1. Ge4Pt2In5 (P2/m): ML-r²SCAN interband ε2 (3 eV) 14.9
2. Nb2ScO6 (P42/mnm): ML-r²SCAN interband ε2 (3 eV) 0.85
3. Ir2Cu5Mg (P4/mmm): ML-r²SCAN interband ε2 (3 eV) 12.7
4. La4Pd4Te (I4/mmm): ML-r²SCAN interband ε2 (3 eV) 11.7
5. Pt2GaGe2 (C2/m): ML-r²SCAN interband ε2 (3 eV) 17.1
6. MnTa3N (Cmcm): ML-r²SCAN interband ε2 (3 eV) 17.9
7. Al2AgZr (P4/mmm): ML-r²SCAN interband ε2 (3 eV) 14.9
8. TiAl4Au3La2 (P-4m2): ML-r²SCAN interband ε2 (3 eV) 10.5
9. Pd12Zr3Ga (P4/mmm): ML-r²SCAN interband ε2 (3 eV) 23.2
10. Zn2GaCo (P4/mmm): ML-r²SCAN interband ε2 (3 eV) 20.4
11. AlNiSc (Pnma): ML-r²SCAN interband ε2 (3 eV) 12.4
12. MnTiSi2 (Immm): ML-r²SCAN interband ε2 (3 eV) 15.8
13. Hf7Pb (I4/mmm): ML-r²SCAN interband ε2 (3 eV) 14.6
14. Pt4TbGe2 (P4/m): ML-r²SCAN interband ε2 (3 eV) 12.9
15. Bi4Np5Sb (I4/m): ML-r²SCAN+rVV10 interband ε2 (3 eV) 12.1
16. NaSb2HfO6 (P63/mmc): ML-r²SCAN interband ε2 (3 eV) 0.709
17. PtSc5Si2 (C2/m): ML-r²SCAN interband ε2 (3 eV) 10.7
18. Ir3Cu7 (C2/m): ML-r²SCAN interband ε2 (3 eV) 13.3
19. Pt4Mg4Sr3 (P21/m): ML-r²SCAN interband ε2 (3 eV) 9.3
20. Au3W2P5 (Pmn21): ML-r²SCAN+rVV10 interband ε2 (3 eV) 16.1
21. CoTi6Hf15As9P2 (P-31m): ML-r²SCAN interband ε2 (3 eV) 13.3
22. Zr4Ni2Ga5 (P2/m): ML-r²SCAN interband ε2 (3 eV) 17.1
23. Rh2RuCr3V6Y12 (I4/mmm): ML-r²SCAN interband ε2 (3 eV) 13.6
24. Zn16IrSc2 (R3m): ML-r²SCAN interband ε2 (3 eV) 19.1
25. Gd6NS2 (P21/c): ML-r²SCAN interband ε2 (3 eV) 6.81
26. AuRhMo3Ti3 (P-3m1): ML-r²SCAN interband ε2 (3 eV) 21.8
27. Ag2PtLa8 (C2/m): ML-r²SCAN interband ε2 (3 eV) 8.2
28. AgCuTi4 (P4/mmm): ML-r²SCAN interband ε2 (3 eV) 12.5
29. Al2GaNi7 (I4/mmm): ML-r²SCAN interband ε2 (3 eV) 9.3
30. CuGeSe3 (C2/m): ML-r²SCAN interband ε2 (3 eV) 5.87
31. ZnPd6La2 (R-3m): ML-r²SCAN interband ε2 (3 eV) 15.5
32. SrAg5 (P6/mmm): ML-r²SCAN interband ε2 (3 eV) 2.25